Approximate values from a learned model (not calculations):

We ran ML-DFT-r2SCAN on the (121) surface of BaCdSn2P4 in I-4 and found that its E_surf is 0.56 J/m2. We ran ML-r²SCAN+D4 on the (010) surface of AgTe (silver telluride) in No. 59 and found that its E_surf is 0.20 J/m2. We ran ML-DFT-r2SCAN on the (11-20) TaKGe₂N₄ surface in No. 160 and found that its E_surf is 1.19 J/m2. We ran ML-r²SCAN+rVV10 on the (100) Ga₂P₂HCl surface in No. 31 and found that its E_surf is 0.28 J/m2.